This thesis concerns Ca3 Mo6 Ni1 Pt1, which has an ML-estimated θ_D of 298 K.